ordered ScHf0.5Zr1.5Pd3 (space group C2/m, no. 12) by ML-r²SCAN -> interband ε_2 at 5 eV 12